Estimates, from a fitted model

> what's the room-temperature ML-estimated static dielectric constant of FeSb3O9?
13.8

The ML-estimated static relative permittivity of ZnN$_2$ has a value of 6.4.

Short answer: ML-estimated static permittivity of PbSn0.19Ti0.81O3 is 160.

We take the ML-estimated static dielectric constant ε(0) of DyRhO$_3$ to be 16.